The (13-40) surface of Ta3O4 in P63/m was studied in ML-r²SCAN, where its γ_surf equals 1.5 J/m².
a (011)-oriented GaAlSe₃ surface in P2₁/c, No. 14 was studied in ML-r²SCAN, where its γ_surf equals 0.3 J/m².
Ni₃InScSe₂ in R3̄m, No. 166 was studied in ML-r2SCAN+rVV10, where its modulus of elasticity in shear equals 42 GPa.
Within ML-HSE06 with spin–orbit coupling, the Hg₀.₆₈₇₅Zn₀.₃₁₂₅Te/Cd₀.₇₅Mg₀.₂₅Te interface, coherently strained to (001)-oriented CdTe (remark: this method failed a lab check) is found to have a ΔE_v (Hg₀.₆₈₇₅Zn₀.₃₁₂₅Te relative to Cd₀.₇₅Mg₀.₂₅Te) of 0.5 eV.
Within ML-HSE06 with spin–orbit coupling, the GaAs₀.₁₂₅Sb₀.₈₇₅/AlSb interface, coherently strained to (001)-oriented ZnS₀.₂₅Te₀.₇₅ (remark: this method failed a lab check) is found to have a ΔE_v (GaAs₀.₁₂₅Sb₀.₈₇₅ relative to AlSb) of 0.3 eV.
a (0001)-oriented KLi₄Sb₂ surface in R3̄m, No. 166 was studied in ML-r2SCAN+rVV10, where its γ_surf equals 0.3 J/m².
the a-SiO₂/a-HfO₂ interface with Y–Lu oxide interlayer (cation ratio 75:25) was studied in ML-r²SCAN (remark: a learned potential made the glass; this method failed a lab check; the HfO2 is largely crystalline), where its ΔVt equals -0.35 V.
Within an ML model of a dielectric-dependent hybrid with spin–orbit coupling, AgNbO3/Ba0.5Pb0.5Hf0.25Ge0.75O3 on PbTiO3(001) (remark: this method failed a lab check) is found to have a ΔE_c (Ba₀.₅Pb₀.₅Hf₀.₂₅Ge₀.₇₅O₃ relative to AgNbO₃) of 0.8 eV.
Rh(001) on ZnTiO3(0001) (ilmenite structure) was studied in ML-r2SCAN+rVV10 (remark: this method failed a lab check), where its ideal work of separation equals 1.4 J/m².
Within ML-HSE06, NdTm2AsO3 in Pm (remark: 4f levels left out) is found to have a predicted energy band gap of 1.5 eV.
monolayer BiOI on Ir(110) was studied in ML-r2SCAN+rVV10, where its unrelaxed W_sep equals 1.0 J/m².
Within ML-r2SCAN+rVV10, MgGa₃OS₄Cl in P3̄m1, No. 164 is found to have an E_form of -1.3 eV/atom.